These calculated values have been blurred a little, so none is exact.

With the approximate HSE06 hybrid DFT functional, the transition level ε(2-/-) measured down from the CBM for a nearest-neighbor Ca_Y–Hf_Y pair in cubic yttrium sesquioxide (Ia3̄, cubic) (remark: at or just beyond a band edge in HSE06) works out to 0.07 eV.
For the transition level ε(0/+) measured down from the CBM of a nearest-neighbor In_Si–Cuᵢ pair in c-elemental silicon (remark: at or just beyond a band edge in HSE06), approximate HSE06 hybrid DFT yields 1.67 eV.
We report the approximate HSE06 hybrid DFT transition level ε(2-/-) measured down from the CBM for O on N's site next to a vacancy of N in beta-Si3N4 (P63/m) (remark: O_N–v_N(-2) has rearranged away from the named sites) as 1.64 eV.
If you need the transition level ε(0/2+) measured down from the CBM for a nearest-neighbor Ge_Al–S_N pair in wurtzite aluminium nitride, approximate HSE06 hybrid DFT gives about 1.71 eV.
With approximate HSE06 hybrid DFT, the transition level ε(3-/2-) measured down from the CBM for a nearest-neighbor C_Si–Va_N pair in beta-trisilicon tetranitride (remark: C_Si–v_N(-3) can rearrange into a lower defect; C_Si–v_N can rearrange into a lower defect) is about 1.45 eV.
For a nearest-neighbor S_Ge–Sn_Ge pair in diamond-cubic germanium, the approximate HSE06 hybrid DFT transition level ε(0/+) measured down from the CBM is 0.57 eV.
In approximate HSE06 hybrid DFT, the transition level ε(2-/-) measured down from the CBM associated with a nearest-neighbor B_Be–F_O pair in wurtzite beryllium monoxide (P6₃mc, hexagonal) (remark: B_Be–F_O can rearrange into a lower defect) is 2.2 eV.
The table lists the approximate HSE06 hybrid DFT transition level ε(-/+) measured down from the CBM for a nearest-neighbor C_O–La_Hf pair in ordered Hf₀.₅Zr₀.₅O₂ (Pc, monoclinic, ordered alloy) as 1.75 eV.
In this work, the transition level ε(-/+) measured down from the CBM for interstitial H in β-Ga2O3 (C2/m) (remark: at or just beyond a band edge in HSE06) at the approximate HSE06 hybrid DFT level is -0.1 eV.
In approximate HSE06 hybrid DFT, the transition level ε(2-/-) measured down from the CBM associated with a nearest-neighbor La_Al–Va_O pair in corundum (aluminum(III) oxide) is about 0.2 eV.
This section concerns a nearest-neighbor Ga_Zr–Ti_Zr pair in monoclinic zirconium(IV) oxide, whose transition level ε(3-/2-) measured down from the CBM in approximate HSE06 hybrid DFT is -0.1 eV.
What does approximate HSE06 hybrid DFT give for the transition level ε(3-/2-) measured down from the CBM of Va_W in tungstenite (tungsten(IV) sulfide) (P6₃/mmc, hexagonal) (remark: v_W(-3) may not be converged)? 0.48 eV.
For a nearest-neighbor N_P–Va_P pair in zinc-blende gallium monophosphide (remark: N_P–v_P can rearrange into a lower defect), the approximate HSE06 hybrid DFT transition level ε(-/+) measured down from the CBM is about 1.35 eV.
The short answer is that the approximate HSE06 hybrid DFT transition level ε(-/0) measured down from the CBM for a nearest-neighbor N_O–Zn_Ga pair in beta-gallium sesquioxide is 1.4 eV.
